Estimated by a model fitted to DFT

According to estimated HSE06, the Beᵢ-Ca_Hf complex in ferroelectric orthorhombic HfO₂ has an E_bind for (Ca_Hf–Beᵢ)⁻⁴ from Ca_Hf⁻² + Beᵢ⁻² (energy released on pairing) of -0.2 eV.
According to estimated HSE06, the Na_Hf-Mn_Zr complex in HfZrO₄ [Pc] (an ordered alloy) has an E_bind for (Mn_Zr–Na_Hf)⁻¹ from Mn_Zr⁰ + Na_Hf⁻¹ (energy released on pairing) of 0.73 eV.
According to estimated HSE06, the Kᵢ-Feᵢ complex in α-SnO has an E_bind for (Feᵢ–Kᵢ)⁺³ from Feᵢ⁺² + Kᵢ⁺¹ (energy released on pairing) of -0.25 eV.
According to ML-HSE06, the Fᵢ-Cd_C complex in 4H-SiC has an E_bind for (Cd_C–Fᵢ)⁻¹ from Cd_C⁰ + Fᵢ⁻¹ (energy released on pairing) of 1.27 eV.
At the ML-predicted HSE06 level, interstitial Cu next to interstitial Li in monoclinic ZrO2 [P21/c] shows an E_bind for (Cuᵢ–Liᵢ)⁺² from Cuᵢ⁺¹ + Liᵢ⁺¹ (energy released on pairing) of 0.07 eV.
According to ML-estimated HSE06, the Clᵢ-Ge_Y complex in C-type Y₂O₃ has an E_bind for (Ge_Y–Clᵢ)⁺¹ from Ge_Y⁺¹ + Clᵢ⁰ (energy released on pairing) of 0.67 eV.
According to ML-predicted HSE06, Se on O's site next to Y on Zr's site in ZrSiO4 [I41/amd] has an E_bind for Fermi energy at the valence band edge (energy released on pairing) of 1.36 eV.
According to ML-estimated HSE06, the Li_C-Bi_C complex in C [Fd3̄m] has an E_bind for (Bi_C–Li_C)⁻¹ from Bi_C⁺¹ + Li_C⁻² (energy released on pairing) of 6.15 eV.
According to surrogate HSE06, Mg on Al's site next to Sc on Al's site in wurtzite AlN [P63mc] has an E_bind for neutral defects (energy released on pairing) of 0.04 eV.
At the surrogate HSE06 level, the Se_As-Mg_B complex in zinc blende BAs shows an E_bind for Fermi energy at mid-gap (energy released on pairing) of 1.11 eV.
According to estimated HSE06, the Sn_Ga-Cl_N complex in wurtzite GaN [P6₃mc] has an E_bind for Fermi energy at mid-gap (energy released on pairing) of -1.42 eV.
According to ML-estimated HSE06, the Liᵢ-F_As complex in zinc blende GaAs has an E_bind for (F_As–Liᵢ)⁺³ from F_As⁺² + Liᵢ⁺¹ (energy released on pairing) of -0.39 eV.
According to ML-HSE06, the Mg_Si-B_Ge complex in zinc blende SiGe [F4̄3m] (an ordered alloy) has an E_bind for Fermi energy at the valence band edge (energy released on pairing) of 0.47 eV.
According to ML-estimated HSE06, the Oᵢ-Vac_In complex in InGaZnO₄ [P2/m] (an ordered alloy) has an E_bind for neutral defects (energy released on pairing) of 1.67 eV.
At the surrogate HSE06 level, Be on Ge's site next to P on Ge's site in diamond-cubic Ge [Fd-3m] shows an E_bind for neutral defects (energy released on pairing) of 1.49 eV.
According to ML-estimated HSE06, the Vac_Si-Fe_Si complex in alpha-quartz SiO₂ [P3₂21] has an E_bind for neutral defects (energy released on pairing) of 1.69 eV.